# Learned estimates of DFT results for materials that may not exist (not first-principles results)

With ML-HSE06 with spin–orbit coupling, we obtain for the In0.125Al0.0625Ga0.8125Sb/Hg0.375Cd0.625Se0.5625Te0.4375 heterojunction grown on Zn0.4375Mg0.5625Te(110) (remark: this method failed a lab check) a conduction band discontinuity ΔEc (positive if higher in Hg0.375Cd0.625Se0.5625Te0.4375) of -0.5 eV.
Calculations on the AlxGa1−xN (x = 0.4375)/InxAl1−xN (x = 0.3125) heterojunction grown on GaN(0001) with ML-HSE06 with spin–orbit coupling (remark: this method failed a lab check) yield a conduction band discontinuity ΔEc (positive if higher in In0.3125Al0.6875N) of -0.7 eV.
Calculations on InP/In0.1875Al0.6875Ga0.125As0.375Sb0.625 on InAs(001) with ML-HSE06 with spin–orbit coupling (remark: this method failed a lab check) yield a conduction band discontinuity ΔEc (positive if higher in In0.1875Al0.6875Ga0.125As0.375Sb0.625) of 0.8 eV.
Calculations on Al0.0625Ga0.9375As0.5625Sb0.4375/In0.5Ga0.5As0.5Sb0.5 on InP(110) with ML-HSE06 with spin–orbit coupling (remark: this method failed a lab check) yield a conduction band discontinuity ΔEc (positive if higher in In0.5Ga0.5As0.5Sb0.5) of -0.1 eV.
Calculations on the InxGa1−xP (x = 0.5)/InxGa1−xP (x = 0.0625) heterojunction grown on GaSb(001) with ML-HSE06 with spin–orbit coupling (remark: this method failed a lab check) yield a conduction band discontinuity ΔEc (positive if higher in In0.0625Ga0.9375P) of -0.1 eV.
With ML-HSE06 with spin–orbit coupling, we obtain for Hg0.125Zn0.875Se0.625Te0.375/In0.9375Al0.0625P on GaAs0.875P0.125(001) (remark: this method failed a lab check) a conduction band discontinuity ΔEc (positive if higher in In0.9375Al0.0625P) of -0.2 eV.
Calculations on the AlAs/AlxGa1−xP (x = 0.9375) heterojunction grown on In0.8125Ga0.1875P(001) with ML-HSE06 with spin–orbit coupling (remark: this method failed a lab check) yield a conduction band discontinuity ΔEc (positive if higher in Al0.9375Ga0.0625P) of -0.4 eV.
With ML-HSE06 with spin–orbit coupling, we obtain for Al0.25Ga0.75As0.75P0.25/In0.3125Al0.1875Ga0.5As on GaAs0.3125P0.6875(001) (remark: this method failed a lab check) a conduction band discontinuity ΔEc (positive if higher in In0.3125Al0.1875Ga0.5As) of -0.3 eV.
With ML-HSE06 with spin–orbit coupling, we obtain for In0.75Al0.1875Ga0.0625As0.9375Sb0.0625/Al0.4375Ga0.5625As0.25Sb0.75 on InAs(110) (remark: this method failed a lab check) a conduction band discontinuity ΔEc (positive if higher in Al0.4375Ga0.5625As0.25Sb0.75) of 0.9 eV.
Calculations on the ZnTe/MgTe heterojunction grown on GaSb(001) with ML-HSE06 with spin–orbit coupling (remark: this method failed a lab check) yield a conduction band discontinuity ΔEc (positive if higher in MgTe) of 0.3 eV.
With ML-HSE06 with spin–orbit coupling, we obtain for GaAs0.25Sb0.75/In0.75Al0.25As on InP(001) (remark: this method failed a lab check) a conduction band discontinuity ΔEc (positive if higher in In0.75Al0.25As) of -0.5 eV.
With ML-HSE06 with spin–orbit coupling, we obtain for the MgSe1−xTex (x = 0.8125)/InxAl1−xSb (x = 0.75) heterojunction grown on CdTe(001) (remark: this method failed a lab check) a conduction band discontinuity ΔEc (positive if higher in In0.75Al0.25Sb) of -0.9 eV.
With ML-HSE06 with spin–orbit coupling, we obtain for the InxGa1−xP (x = 0.1875)/In0.9375Al0.0625As0.8125Sb0.1875 heterojunction grown on InAs(110) (remark: this method failed a lab check) a conduction band discontinuity ΔEc (positive if higher in In0.9375Al0.0625As0.8125Sb0.1875) of 0.0 eV.
With ML-HSE06 with spin–orbit coupling, we obtain for In0.625Al0.375As0.625Sb0.375/ZnTe on GaSb(001) (remark: this method failed a lab check) a conduction band discontinuity ΔEc (positive if higher in ZnTe) of 0.9 eV.
With ML-HSE06 with spin–orbit coupling, we obtain for the In0.375Ga0.625As0.4375Sb0.5625/AlSb heterojunction grown on GaSb(110) (remark: this method failed a lab check) a conduction band discontinuity ΔEc (positive if higher in AlSb) of 1.0 eV.
Calculations on the InxAl1−xAs (x = 0.625)/Al0.625Ga0.375As0.4375Sb0.5625 heterojunction grown on InP(001) with ML-HSE06 with spin–orbit coupling (remark: this method failed a lab check) yield a conduction band discontinuity ΔEc (positive if higher in Al0.625Ga0.375As0.4375Sb0.5625) of 0.7 eV.